Output of a DFT surrogate for materials that may not exist.

[ML-r2SCAN on a learned potential's paths] rhombohedral Y2V8Cr6Ni3Rh3 (space group R3), Ni_i diffusion, path: the easiest: migration barrier = 0.7 eV
[ML-r²SCAN] rhombohedral Ag3Ru2Ga2 (space group R-3m): bulk modulus = 133 GPa
[ML-r2SCAN+rVV10] Pb(111) on top of Sr-terminated SrHfO3(010) (remark: this method failed a lab check): work of separation = 0.5 J/m²
[an ML model of a dielectric-dependent hybrid + SOC] β-Al0.5In0.25Ga1.25O3–β-Al1.25In0.25Ga0.5O3 heterointerface on β-Al0.25Ga1.75O3(010) (remark: this method failed a lab check): electron barrier from the first layer into the second = 0.5 eV
[ML-r2SCAN+rVV10] Ru(10-11)/single-layer WSi2N4 junction: unrelaxed work of separation = 0.6 J/m²
[ML-r2SCAN+D3] a-Ga0.12Ge0.18Se0.35S0.35 (remark: a learned potential made the glass): formation energy = -0.3 eV/atom
[ML-HSE06] TlAsS (space group P-3m1): estimated band gap = 0.3 eV
[ML-HSEsol] monoclinic MgSi7P2 (space group Cc): electronic permittivity = 11
[ML-HSE06] a-Al0.48Si0.35Sr0.17O1.59 (remark: a learned potential made the glass): estimated gap with tail states = 5.4 eV
[ML-r²SCAN] tetragonal Ni3Rh4Ge (space group I4/mmm): bulk modulus = 224 GPa
[ML-r²SCAN] Ca2Mg3Al (space group P63/mmc): phonon-limited resistivity at 300 K = 20 μΩ cm
[ML-r²SCAN] 4H-SiC(000-1)/TiRh3 interface: interface energy = 0.8 J/m²
[an ML model of a dielectric-dependent hybrid + SOC] Pb0.5Sr0.5GeO3–BaTiO3 heterointerface on BaTiO3(001) (remark: this method failed a lab check): electron barrier from the first layer into the second = 1.3 eV
[ML-r2SCAN and HSE06] hexagonal Zn17Co2Re2N18 (space group P63/mcm): electronic permittivity = 7.3
[ML-r²SCAN] monoclinic La4NiAu3 (space group Pm): bulk modulus = 66 GPa
[ML-r2SCAN+rVV10] Pnma SrZnO2(001) on Fm-3m MnSe(100) (remark: this method failed a lab check): work of separation = 1.3 J/m²
[ML-r²SCAN] TlCuB5O10 (space group P21/c), (100) surface: ionization energy = 7.2 eV
[ML-r²SCAN] orthorhombic KAlP2S6 (space group Fdd2), temperature: 300: mean lattice thermal conductivity with one isotope of each element at 300 K by the Boltzmann equation in r2SCAN = 0.9 W/(m K)
[ML-r²SCAN] orthorhombic RbLuF4 (space group Cmcm): static permittivity = 6.4
[ML-HSE06] triclinic silver dimolybdate, tantalum substituting for molybdenum (remark: further charges may be stable): transition level above valence band (+1/0) = 0.3 eV
[ML-r2SCAN+D4] triclinic U3N5 (space group P-1), (1-11) face: surface energy = 1.3 J/m2
[ML-r²SCAN] monoclinic La3Pd4Al2 (space group C2/m): energy of formation = -0.8 eV/atom
[ML-r2SCAN+U] triclinic Li10RaFe6(AsO4)(NO4)7 (space group P1): shear modulus = 20 GPa
[ML-r²SCAN] orthorhombic CdGa2SiN4 (space group Pmn21), neutral nitrogen vacancy, under nitrogen-rich conditions: defect formation energy = 3.7 eV